Compound & Symmetry & System & Method & Remark & Result \\
\hline
Ga₂₄Mn₇ScO₄₈ & P6/mmm & - & ML-r2SCAN+U+rVV10 & - & CBM effective mass 8 m_e \\
P41212 Ti5Si4(001) on R-3m Ge4As2Te7(0001) & - & - & ML-r2SCAN+rVV10 & this method failed a lab check & interfacial work of separation 1.8 J/m^2 \\
Ag₄Zn₂Ge₂TeSe₁₀ & I-4 & - & ML-r2SCAN+rVV10 & - & valence-band hole effective mass 0.9 m_e \\
(100) Zr₃HfN surface & Pm-3m & - & ML-GGA-PBEsol & - & E_surf 1.7 J/m^2 \\
SnBeAg₂Se₄ & R3 & Se vacancy defect & ML-r2SCAN with HSE06 band edges & further charges may be stable & (+/0) donor level above the valence band 0.2 eV \\
amorphous Co43C43N14 at 2.359 g/cm³ & - & - & ML-r2SCAN+rVV10 & a learned potential made the glass & Young's modulus 204 GPa \\
amorphous Ta₂O₅-SiO₂-HfO₂ (37.9 mol% Ta₂O₅ and 20.7 mol% HfO₂, balance SiO₂) & - & - & ML-r2SCAN+rVV10 & a learned potential made the glass & density ρ 6.1 g cm⁻³ \\
CdCs₄Cl₆ & R-3c & - & ML-r2SCAN+rVV10 & without LO-TO splitting & highest Γ-point phonon frequency 209 cm⁻¹ \\
Mn₁₂H₂₈N₆NiSe₂ & P-1 & - & ML-r2SCAN+rVV10 & - & predicted energy gap 0.9 eV \\
Pt₂Ga₄ErSr & P6₃ & - & ML-r²SCAN & without LO-TO splitting & highest Γ-point phonon frequency 213 cm⁻¹ \\
CsLiV3Se4 & I41/acd & (110) surface & an ML model of the study of adsorption in HSE06+D4 (starting from r2SCAN's structures) & - & N adsorption energy (HSE06+D4) 0.3 eV \\
(100) AcGdO₃ surface & Pnma & - & ML-r²SCAN & - & E_vac − E_VBM 5.1 eV \\
ZrNi₃O₅ & R-3m & - & ML-r2SCAN+U & - & formation energy per atom -1.9 eV/atom \\
AlIrRhY₂ & Imm2 & Al_Ir–Ir_Al double antisite, charge: 0 & ML-r²SCAN & - & swap energy ΔE_swap for two nearby atoms 1.3 eV \\
K₁₅O₈ & F-43m & - & ML-r²SCAN & - & B_0 26 GPa \\
Ni₂Cu₃Ca₂Ba₂Ge₃ & Fmmm & - & ML-r²SCAN & - & B_0 56 GPa \\